Neural-network predictions for possibly hypothetical materials (not first-principles results).

amorphous Si84Zr9Al7 oxide by ML-r²SCAN (remark: a learned potential made the glass) => low-frequency dielectric constant 4.56
CuAu (101)/Y$_{2}$SiO$_{5}$ ($\bar{1}$11) by ML-r²SCAN+rVV10 with HSE06 band edges => barrier height Φ$_{Bn}$ 3.38 eV
bilayer of P$_{2}$Te$_{3}$ by ML-r²SCAN+rVV10 (remark: this method failed a lab check) => separation energy per unit area 0.329 J m-2
film of cubic SrSe (100) on cubic InP (110) by ML-r²SCAN+rVV10 (remark: this method failed a lab check) => work of separation per unit area 0.42 J m-2